Machine-learning estimates for materials that may not exist (not simulated directly):

According to ML-r²SCAN, HfTiIrCu (space group F-43m) has an absorption of a small sphere in water (400 to 700 nm) of 17.5 μm²/μm³.